monoclinic Mn$_{6}$BiAs$_{3}$B$_{2}$ in C2/m, No. 12 / ML-r2SCAN+rVV10 / real part ε$_{1}$ of the complex permittivity for 633 nm light: 0.9
SrHoMn16In6 in I-42m / ML-DFT (r2SCAN) / real part ε$_{1}$ of the complex permittivity for 633 nm light: -1.0
monoclinic Y$_{6}$Ge$_{14}$Pd$_{3}$Au in Pm, No. 6 / ML-DFT (r2SCAN) / real part ε$_{1}$ of the complex permittivity for 633 nm light: -1.0
trigonal Ba$_{5}$Cu$_{3}$Ni$_{5}$Ge$_{5}$O$_{2}$ in P$\bar{3}$m1, No. 164 / ML-DFT (r2SCAN) / real part ε$_{1}$ of the complex permittivity for 633 nm light: 1.0